README: all listed values are machine-learned estimates of what the stated method would give and should not be cited as calculations or measurements. Some random noise has been added.

Based on ML-predicted DFT-r2SCAN, the dopant segregation energy (positive if the dopant prefers the semiconductor interior to every interface site) for an extra Mn atom between lattice sites located at the Ge(001)/a-La0.6Al0.4O1.5 boundary (remark: an idealized interface; a learned potential made the glass) is estimated at about -2.0 eV.
Applied to Na on Ge's site next to interstitial Mn in diamond-cubic Ge (Fd-3m), ML-predicted DFT-HSE06 gives the binding energy Eb (neutral defects, positive means attraction) as 2.31 eV.
Based on ML-predicted DFT-r2SCAN, the work of separation (relaxed, with the impurity staying on whichever surface gives the lower energy) for Tl(0001) on B-terminated TaB2(0001) with F at a dose of 2.7e14 cm^-2 where the two meet (remark: not checked against measurements) is estimated at 0.86 J/m2.
Applied to TiAl(101)/NiSi2(111) with a sheet density of 8.0e14 F atoms per cm² between film and substrate (remark: not checked against measurements), ML-predicted DFT-r2SCAN gives the relaxed adhesion energy (work per area to split the interface, minimized over which surface keeps the impurity) as 0.3 J/m2.
Entry for a single Ru interstitial bound to the BeV complex in diamond cubic silicon (Fd-3m): ML-predicted DFT-HSE06 interstitial trapping energy (energy before capture minus energy after, neutral charge states throughout) = about 4.3 eV.
ML-predicted DFT-r2SCAN puts the interface segregation energy (referenced to the dopant inside the semiconductor, negative if the best interface site attracts it) for substitutional S sitting between the Zr5Ge3 film and the SiGe(001) surface (remark: an idealized interface) at -3.4 eV.
Turning to the N2V cluster in germanium, the ML-predicted DFT-HSE06 total binding energy (neutral cluster relative to all its separate neutral parts, positive if bound) amounts to 3.6 eV.
ML-predicted DFT-r2SCAN puts the dopant segregation energy (best interface site relative to the semiconductor interior, negative if the interface is preferred) for P on the Si sublattice at the interface between Hf2Cu and Si(001) (remark: an idealized interface) at -0.9 eV.
